Estimates for ideal, clean interfaces

Ir<sub>3</sub>Si<sub>4</sub>(100) grown on MgSe(100) | estimated r2SCAN+rVV10 (remark: this method failed a lab check: work of separation) | work of separation: 0.94 J m-2
TaAs<sub>2</sub>(10-1) grown on Pa(101) | estimated r2SCAN+rVV10 | work of separation: 3.35 J m-2
Pm-3m CoAl(110) on R-3m Sb(01-15) | estimated r2SCAN+rVV10 | work of separation: 1.88 J m-2
cubic C(110) grown on CsO(011) | estimated r2SCAN+rVV10 | work of separation: 0.6 J m-2
I4/mcm W5Si3(100) on R-3m RbNdO2(0001) | estimated r2SCAN+rVV10 (remark: this method failed a lab check: work of separation) | work of separation: 0.51 J m-2
SiS<sub>2</sub>(010) grown on Sr<sub>2</sub>TiO<sub>4</sub>(001) | estimated r2SCAN+rVV10 | work of separation: 0.3 J m-2
hexagonal CdSe(0001)A grown on GaSb(111)B | estimated r2SCAN+rVV10 | work of separation: 1.41 J m-2
YB<sub>4</sub>(001) grown on Nb<sub>2</sub>Se<sub>3</sub>(10-1) | estimated r2SCAN+rVV10 | work of separation: 1.8 J m-2
C2/c ZnSiO3(110) on Fm-3m Ar(111) | estimated r2SCAN+rVV10 | work of separation: 0.17 J m-2
LaRh<sub>2</sub>(100) grown on BaO<sub>2</sub>(001) | estimated r2SCAN+rVV10 (remark: this method failed a lab check: work of separation) | work of separation: 2.92 J m-2
Cu(111)/TiSi(210) (FeB structure) | estimated r2SCAN+rVV10 (remark: this method has passed no lab check, and failed one on pairs that react) | work of separation: 2.88 J m-2
I4/mcm Mo2B(101) on Cmcm SrSn(010) | estimated r2SCAN+rVV10 | work of separation: 1.65 J m-2
V(110)/B-terminated Mo<sub>2</sub>B(001) (CuAl2 structure) | estimated r2SCAN+rVV10 (remark: this method has passed no lab check, and failed one on pairs that react) | work of separation: 5.67 J m-2
HfSi(210) grown on BaTiF<sub>6</sub>(10-10) | estimated r2SCAN+rVV10 (remark: this method failed a lab check: work of separation) | work of separation: 0.67 J m-2
LaH<sub>2</sub>(111) grown on Ru<sub>5</sub>Si<sub>3</sub>(010) | estimated r2SCAN+rVV10 | work of separation: 2.6 J m-2
Zn(0001)/Zr-terminated SrZrO<sub>3</sub>(101) (orthorhombic perovskite structure) | estimated r2SCAN+rVV10 (remark: this method failed a lab check: a work of adhesion's change between two substrates) | work of separation: 0.8 J m-2
P4mm PbTiO3(100) on Cmcm DyCl3(010) | estimated r2SCAN+rVV10 | work of separation: 0.37 J m-2
Sc(0001)/BeO(10−10) (wurtzite structure) | estimated r2SCAN+rVV10 (remark: this method failed a lab check: a work of adhesion's change between two substrates) | work of separation: 1.01 J m-2
fcc rhodium (100) grown on rhombohedral barium hexafluorostannate (11-20) | estimated r2SCAN+rVV10 (remark: this method failed a lab check: work of separation) | work of separation: 0.45 J m-2
Cu<sub>2</sub>MgSiSe<sub>4</sub>(010) grown on Ag<sub>2</sub>BaGeS<sub>4</sub>(100) | estimated r2SCAN+rVV10 | work of separation: 0.47 J m-2
CrO<sub>2</sub>(100) grown on BaS(100) | estimated r2SCAN+rVV10 (remark: this method failed a lab check: work of separation) | work of separation: 1.13 J m-2
W(110)/OsO<sub>2</sub>(101) (rutile structure) | estimated r2SCAN+rVV10 (remark: this method has passed no lab check, and failed one on pairs that react) | work of separation: 4.53 J m-2
Sr<sub>2</sub>Ru<sub>3</sub>O<sub>10</sub>(10-1) grown on orthorhombic BaTiO<sub>3</sub>(010) | estimated r2SCAN+rVV10 (remark: this method failed a lab check: work of separation) | work of separation: 1.67 J m-2
Fdd2 PdF4(100) on P42/mnm CoF2(101) | estimated r2SCAN+rVV10 | work of separation: 1.17 J m-2